Learned estimates of DFT results for possibly hypothetical materials

LaSi$_6$ in No. 63 / ML-r2SCAN / solar absorptance α$_s$ (opaque) 38 %